# Output of a DFT surrogate for real and hypothetical materials (not simulated directly)

With ML-r2SCAN, we obtain for the orthorhombic AuGe2(201) surface [Cmce] a surface energy γ of 0.5 J/m².

Calculations on Mn2HfSnO6 [R3] with ML-r2SCAN+U yield a hole effective mass of 6 m_e.

Calculations on CdAu2SnSe4 [I-42m] with ML-r2SCAN+rVV10 yield a formation energy of -0.2 eV/atom.

Calculations on orthorhombic Ba4Te3S [Cmm2] with ML-r2SCAN+rVV10 yield a hole effective mass of 0.8 m_e.